Surrogate-model predictions

monoclinic HfO2 (P21/c), N on O's site next to a vacancy of O; estimated HSE (remark: shallow levels aren't counted); transition level above valence band (+1/0) 4.04 eV
monoclinic ZrO2 (P21/c), Ba on Zr's site next to Mg on Zr's site; ML-estimated HSE (remark: shallow levels aren't counted); transition level above valence band (0/-2) 1.4 eV
ordered Hf0.5Zr0.5O2 (No. 7), Fe_Hf-V_O, long-range-ordered alloy; estimated HSE (remark: shallow levels aren't counted); transition level above valence band (-2/-3) 5.15 eV
alpha-Al2O3 (No. 167), S_O-V_Al; ML-predicted HSE (remark: shallow levels aren't counted); transition level above valence band (+3/+1) 1.96 eV
4H-SiC, As_Si-K_Si; ML-estimated HSE (remark: shallow levels aren't counted); transition level above valence band (+2/+1) 0.37 eV
rhombohedral LaAlO3, Na_Al-Sb_La; estimated HSE (remark: shallow levels aren't counted); transition level above valence band (0/-2) 3.47 eV
beta-Ga2O3 (C2/m), P on O's site next to Re on Ga's site; ML-estimated HSE (remark: shallow levels aren't counted); transition level above valence band (+1/0) 3.07 eV
α-quartz SiO2 (No. 154), Sn_Si-V_O; ML-predicted HSE (remark: shallow levels aren't counted); transition level above valence band (+2/0) 2.13 eV
bixbyite In2O3 (Ia-3), La on In's site next to S on O's site; estimated HSE (remark: shallow levels aren't counted); transition level above valence band (+4/+2) 0.9 eV
bromellite (BeO), Li_Be-Sc_Be; ML-HSE (remark: shallow levels aren't counted); transition level above valence band (0/-2) 8.38 eV
wurtzite AlN, Cr_i-Fe_i; ML-predicted HSE (remark: shallow levels aren't counted); transition level above valence band (+4/+3) 0.49 eV
wurtzite GaN (P63mc), Cl on N's site next to Sc on Ga's site; ML-estimated HSE (remark: shallow levels aren't counted); transition level above valence band (+2/0) 3.01 eV